Crystal & Symmetry & Method & Characteristic Debye temperature Θ [K] \\
\hline
Ir2PdAl9 intermetallic & P4/mmm & ML-r2SCAN & 425 \\
Ca3Sr4Au4 intermetallic & R-3m & ML-r2SCAN & 141 \\
Y12Sc3Ge2S16 & Cmcm & ML-r2SCAN & 397 \\
La2Ag3AuGa4 intermetallic & P-4m2 & ML-r2SCAN & 224 \\
TbPdAs & Pnma & ML-r2SCAN & 294 \\
Ba3Ga2SnO8 & P-3m1 & ML-r2SCAN & 395 \\
Mn2Pd5Pt5 intermetallic & C2/m & ML-r2SCAN & 295 \\
Y2IrCo3Rh4 intermetallic & P-4m2 & ML-r2SCAN & 309 \\
CrMnNiGa intermetallic & F-43m & ML-r2SCAN & 419 \\
NaH3P2O6 & P-1 & ML-r2SCAN & 392 \\
Be7VFe24Ru4 intermetallic & Ama2 & ML-r2SCAN & 501 \\
Y4BiAs3 (yttrium bismuth arsenide) & Pm-3m & ML-r2SCAN+rVV10 & 318 \\
La9Ti5N5 (lanthanum titanium nitride) & P4/n & ML-r2SCAN+rVV10 & 296 \\
Mg4ZnGa3 intermetallic & I-42d & ML-r2SCAN & 292 \\
CaMn4Al6Si2 (calcium manganese aluminum silicide) & Immm & ML-r2SCAN & 572 \\
TiP2O6 & C2/m & ML-r2SCAN+U & 553 \\
VBi2P3O9 & Pnma & ML-r2SCAN+U & 350 \\
EuAl2Cl8 & P2/c & ML-r2SCAN+rVV10 & 167 \\
RuZn5 intermetallic & C2/m & ML-r2SCAN & 344 \\
Pd7Au3 intermetallic & C2/m & ML-r2SCAN & 238 \\
Ti2ZnIr9 intermetallic & P4 & ML-r2SCAN & 395 \\
CaZnGa3 intermetallic & I-4m2 & ML-r2SCAN & 347 \\
NpBa2O3N & Immm & ML-r2SCAN & 317 \\
Pb2ZnHfCa2O9 & Cmmm & ML-r2SCAN & 403 \\
ZrHfGe & Cmcm & ML-r2SCAN & 348 \\
Sc4GeBiSe2 & P2/m & ML-r2SCAN & 340 \\
K2Rb3Li5O5 & P1 & ML-r2SCAN & 296 \\
Sn2PbF6 & P-1 & ML-r2SCAN & 189 \\
Ta5Ti4Al6Ag5 intermetallic & Amm2 & ML-r2SCAN & 357 \\
ZrNb3C20 (zirconium niobium carbide) & Cmmm & ML-r2SCAN & 819 \\
Ca2RhAuAs2 (calcium rhodium gold arsenide) & P-6m2 & ML-r2SCAN & 244 \\
dicalcium pyrophosphate & P-1 & ML-r2SCAN & 523 \\